# Machine-learning estimates for known or invented materials (not first-principles results)

In1 La3 Li2 O6 (space group R$\bar{3}$); ML-r²SCAN; bulk modulus: 86 GPa
Bi3 F59 H1 Y17 (space group Pm), (101) surface plane, from the bulk band edges; ML-HSE; ionization energy: 8.92 eV
ZnAl2Te4 (space group Pmn21); ML-HSE; electronic permittivity: 7.14
amorphous La$_{0.64}$Hf$_{0.36}$O$_{0.84}$N$_{0.56}$; ML-r²SCAN (remark: a learned potential made the glass); static dielectric constant: 25.7
1L h-BN supported on Mg(10$\bar{1}$0); ML-r²SCAN+rVV10 with HSE06 band edges (remark: this method failed a lab check); electron barrier: 2.19 eV
amorphous Al$_{2}$O$_{3}$–Sc$_{2}$O$_{3}$ (94 mol% Al$_{2}$O$_{3}$, 6 mol% Sc$_{2}$O$_{3}$); an ML model of a learned potential; density: 3.00 g/cm³
C (space group P6$_{3}$/mmc), Rh as a dilute alloying solute; ML-r²SCAN+rVV10; heat of solution from its element: 5.53 eV
tetragonal Bi$_{2}$MgO$_{6}$(110)/rhombohedral Ba$_{3}$Nb$_{2}$O$_{8}$(01$\bar{1}$2); ML-r²SCAN+rVV10 (remark: this method failed a lab check); work of separation: 1.31 J/m²
Ru1 S2 (space group Pa$\bar{3}$), (100) surface plane; ML-r²SCAN; ionization energy: 5.12 eV
Pbcn W2C(101) on Pnma GdGaO3(100); ML-r²SCAN+rVV10 with HSE06 band edges (remark: this method failed a lab check; 4f levels left out); electron barrier: 1.91 eV
In0.25Al0.0625Ga0.6875N/AlN on GaN(10−10); ML-HSE06 + SOC (remark: this method failed a lab check); hole barrier from the first layer into the second: 0.80 eV
monolayer arsenene on ZrN(100); ML-r²SCAN+rVV10; unrelaxed work of separation: 1.34 J/m²
Mg2Au on H-terminated diamond(111); ML-r²SCAN; interface energy: -0.14 J/m²
N1 O2 Pa1 Sr1 (space group P312); ML-r²SCAN; static dielectric constant: 20.7
YScPd2Ga2 (space group P-3m1), Pd and Sc on each other's sites, charge: 0; ML-r²SCAN; energy to exchange two nearby atoms: 1.66 eV
Ba5Sb4 (space group Cmce), O on Sb's site; ML-DD-RSH-CAM (remark: further charges may be stable); transition level above valence band (0/-1): 0.41 eV